# Output of a DFT surrogate for possibly hypothetical materials (not calculations)

According to ML-r2SCAN, RaK4As2 [R-3m, No. 166] has a valence-band separation Ev1 − Ev2 of 0.00 eV.
According to ML-r2SCAN, Ag6Si2O7 [C2/m, No. 12] has a valence-band separation Ev1 − Ev2 of 0.06 eV.
At the ML-r2SCAN+rVV10 level, P11H12Cl2Si2O2 [Fdd2] shows a valence-band separation Ev1 − Ev2 of 0.01 eV.
At the ML-r2SCAN+U+rVV10 level, C4H6MnO6 [P2_12_12_1, No. 19] shows a valence-band separation Ev1 − Ev2 of 0.00 eV.
According to ML-r2SCAN, Sn4Ga3Cs2Sb7O31 [Fmmm, No. 69] has a valence-band separation Ev1 − Ev2 of 0.02 eV.
At the ML-r2SCAN level, ScPtMoO6 [C2/c, No. 15] shows a valence-band separation Ev1 − Ev2 of 0.00 eV.
According to ML-r2SCAN, TaMg2LaO6 [P2_1, No. 4] has a valence-band separation Ev1 − Ev2 of 0.00 eV.
At the ML-r2SCAN+rVV10 level, P14H21ClS3 [P312] shows a valence-band separation Ev1 − Ev2 of 0.01 eV.
According to ML-r2SCAN, Li2CaMgAs2O8 [P-3, No. 147] has a valence-band separation Ev1 − Ev2 of 0.00 eV.
According to ML-r2SCAN, InNiBiF6 [P312, No. 149] has a valence-band separation Ev1 − Ev2 of 1.28 eV.
According to ML-r2SCAN+rVV10, TlTeH [P21/c] has a valence-band separation Ev1 − Ev2 of 0.30 eV.
At the ML-r2SCAN+rVV10 level, Rb2TaSeBr5 [I4mm] shows a valence-band separation Ev1 − Ev2 of 0.00 eV.
At the ML-r2SCAN+rVV10 level, CuH10C10P2O2At [C2, No. 5] shows a valence-band separation Ev1 − Ev2 of 0.32 eV.
At the ML-r2SCAN+rVV10 level, AgLu2NaO4 [P-3m1, No. 164] shows a valence-band separation Ev1 − Ev2 of 0.03 eV.
At the ML-r2SCAN level, CoBaNaH6 [P312, No. 149] shows a valence-band separation Ev1 − Ev2 of 0.00 eV.
At the ML-r2SCAN+rVV10 level, Na3AlBi2 [Ibam] shows a valence-band separation Ev1 − Ev2 of 0.03 eV.
At the ML-r2SCAN+rVV10 level, HfGe2F8 [C2/m] shows a valence-band separation Ev1 − Ev2 of 0.31 eV.
At the ML-r2SCAN+rVV10 level, C4H7LuO5 [Cmcm, No. 63] shows a valence-band separation Ev1 − Ev2 of 0.01 eV.
At the ML-r2SCAN level, TiHfO4 [C2/c, No. 15] shows a valence-band separation Ev1 − Ev2 of 0.08 eV.
At the ML-r2SCAN level, Ag2LiPO4 [P4/mbm, No. 127] shows a valence-band separation Ev1 − Ev2 of 0.18 eV.
According to ML-r2SCAN, Ba5Si2N6 [C2/c, No. 15] has a valence-band separation Ev1 − Ev2 of 0.01 eV.
According to ML-r2SCAN, Th2N2Po [I4/mmm, No. 139] has a valence-band separation Ev1 − Ev2 of 0.04 eV.
According to ML-r2SCAN, UY2Mg3N6 [C2/m, No. 12] has a valence-band separation Ev1 − Ev2 of 0.13 eV.
According to ML-r2SCAN, double perovskite TaDyBa2O6 [Fm-3m, No. 225] has a valence-band separation Ev1 − Ev2 of 0.00 eV.